* potassium hexafluoronickelate (K2NiF6) in P-3m1, point defect Ni_F: ML-r²SCAN with HSE06 band edges (remark: further charges may be stable) (0/-) thermodynamic transition level above the valence band edge 4.40 eV
* MgO6PtSr3 in R-3c, point defect F_O: ML-HSE06 (remark: further charges may be stable) (0/-) thermodynamic transition level above the valence band edge 2.63 eV
* CaGa3LaS7 in P2_1, point defect Zn_Ga: ML-HSE06 (remark: further charges may be stable) (0/-) thermodynamic transition level above the valence band edge 0.58 eV
* Cd4CuGe4MnTe10 in P2_1, point defect Te_Cd: ML-r²SCAN+rVV10 with HSE06 band edges (remark: further charges may be stable) (0/-) thermodynamic transition level above the valence band edge 0.74 eV